compound, symmetry, method, strongest infrared line wavenumber [1/cm]
Rb3Sb2Br9, "P-3m1, No. 164", ML-r²SCAN+rVV10 and r²SCAN, 147
BaZnSe2O7, Ama2, ML-DFT (r2SCAN), 665
AsO(PO4), Pnma, ML-r²SCAN+U and HSE06, 957
Cd4Nb2O9, P3c1, ML-r²SCAN+U and HSE06, 419
TlAlHf2O7, Cmcm, ML-DFT (r2SCAN), 396
ZnGa4NiO8, "Cmcm, No. 63", ML-r²SCAN+U and HSE06, 354
MgIn2TiO6, "R3, No. 146", ML-DFT (r2SCAN), 414
BaI3, "P-421m, No. 113", ML-r²SCAN+rVV10 and r²SCAN, 85